Learned estimates of DFT results for possibly hypothetical materials

formula & space group & functional & Drude plasma frequency [eV] \\
\hline
Pr3Pt8Ga3 & C2/m & ML-r2SCAN & 3.10 \\
Co17Al15 & Fm-3m & ML-r2SCAN & 3.02 \\
MnAu6In & P21 & ML-r2SCAN & 5.42 \\
orthorhombic La$_{3}$Co$_{2}$Zn$_{3}$ & Cmcm & ML-r2SCAN & 2.09 \\
tetragonal Mg$_{5}$AgSb$_{8}$ & I$\bar{4}$ & ML-r2SCAN & 2.61 \\
Y16Rh15Sn & Fm-3m & ML-r2SCAN & 3.64 \\
cubic Yb$_{4}$Rh$_{7}$Ge$_{6}$ & Im$\bar{3}$m & ML-r2SCAN & 2.12 \\
CaRh2PdGa4 & R-3m & ML-r2SCAN & 4.63 \\